cobalt distannide/6H-SiC (0001̄) Schottky junction | ML-r2SCAN with HSE06 band edges (remark: this method failed a lab check) | Φ_Bn 1.4 eV
ZrRu/c-BN (110) Schottky junction | ML-r2SCAN with HSE06 band edges (remark: this method failed a lab check) | Φ_Bn 2.9 eV
PdGa on InAlAs2(110) | ML-r2SCAN with HSE06 band edges (remark: this method failed a lab check) | Φ_Bn 0.6 eV
ScAu/SiGe (100) Schottky junction | ML-r2SCAN with HSE06 band edges (remark: this method failed a lab check) | Φ_Bn 0.3 eV
tungsten diphosphide/indium arsenide (100) Schottky junction | ML-r2SCAN with HSE06 band edges (remark: this method failed a lab check) | Φ_Bn -0.4 eV
RhBi₂/silicon (110) Schottky junction | ML-r2SCAN with HSE06 band edges (remark: this method failed a lab check) | Φ_Bn 0.6 eV
Ca₅Ge₃/InGaAs₂ (001) Schottky junction | ML-r2SCAN with HSE06 band edges (remark: this method failed a lab check) | Φ_Bn -0.3 eV
YGa2 on SiGe(001) | ML-r2SCAN with HSE06 band edges (remark: this method failed a lab check) | Φ_Bn 0.4 eV